All values below are estimates from a machine-learned model of what the named method would give, not calculations or measurements. Some random noise has been added.

We report the ML-estimated HSE06 defect binding energy (pair and separate parts all uncharged, positive means bound) for HfO2 (Pca21) containing the P_O substitutional defect and the Fe interstitial as nearest neighbours as 4.2 eV.
With exchange and correlation described by ML-estimated HSE06, the neutral binding energy (referenced to the two isolated neutral defects, positive if pairing is favoured) for an extra Mo atom between lattice sites adjacent to interstitial Zr in GeO2 (P42/mnm) is about 0.6 eV.
Within ML-estimated r2SCAN+rVV10, the relaxed work of separation (cost per unit area of detaching the film, with the impurity on the more favourable face) for Rh(001) on lithium niobate-type LiNbO3(11-20) with P at 13.5 atoms per nm² between them (remark: this method failed a lab check: a work of adhesion's change between two substrates) comes to about 0.3 J/m².
Next is an overlayer of NiAl(110) on YF3(010) (β-YF3 structure) with 0.12 ML of F at the buried interface (remark: this method failed a lab check: a work of adhesion's change between two substrates), where ML-estimated r2SCAN+rVV10 puts the relaxed separation work at 0.5 J/m2.
For an extra W atom between lattice sites paired with the Zn interstitial at nearest-neighbour distance in wurtzite BeO, ML-estimated HSE06 gives the association energy (energy released on pairing, with all species neutral) as 0.2 eV.
In ML-estimated HSE06, the defect-pair binding energy associated with a single Ba atom replacing Hf directly beside a vacant O site in Hf0.5Zr0.5O2 in hafnia's polar orthorhombic form, with Hf and Zr in alternate (001) planes (remark: all defects neutral) is about 6.52 eV.
Note that the ML-estimated r2SCAN interfacial segregation energy (energy at the preferred interface site, taking the semiconductor interior as zero) for one Co atom in an interstitial position at the buried interface of TiIr-covered Ge(001) (remark: an idealized interface) is -1.09 eV.
The predicted defect-pair binding energy for F at a site normally held by Ge adjacent to substitutional Ti in Ge (remark: all defects neutral), using ML-estimated HSE06, is 2.47 eV.
